a Ta$_{3}$Sc electrode on SiO$_{2}$ was studied in ML-DFT-r2SCAN (remark: a learned potential made the glass; this method failed a lab check), where its eWF equals 3.6 eV.

Within ML-DFT-r2SCAN, a CoLa electrode on ZrO$_{2}$ (remark: a learned potential made the glass; this method failed a lab check) is found to have an eWF of 3.6 eV.

a Mo electrode on ZrO$_{2}$ was studied in ML-DFT-r2SCAN (remark: a learned potential made the glass; this method failed a lab check), where its eWF equals 4.0 eV.

a crystalline Zr$_{3}$WN$_{4}$ electrode on Al$_{2}$O$_{3}$, with 2 interfacial O atoms per nm² was studied in ML-DFT-r2SCAN (remark: a learned potential made the glass; this method failed a lab check), where its eWF equals 3.8 eV.

a Cd$_{3}$Ag electrode on Al$_{2}$O$_{3}$ was studied in ML-DFT-r2SCAN (remark: a learned potential made the glass; this method failed a lab check), where its eWF equals 3.9 eV.

Within ML-DFT-r2SCAN, a Ca$_{3}$Ni electrode on Al$_{2}$O$_{3}$ (remark: a learned potential made the glass; this method failed a lab check) is found to have an eWF of 3.3 eV.

Within ML-DFT-r2SCAN, a Pb$_{3}$Mo electrode on HfO$_{2}$ (remark: a learned potential made the glass; this method failed a lab check) is found to have an eWF of 4.1 eV.

a CrSi$_{3}$ electrode on ZrO$_{2}$ was studied in ML-DFT-r2SCAN (remark: a learned potential made the glass; this method failed a lab check), where its eWF equals 3.9 eV.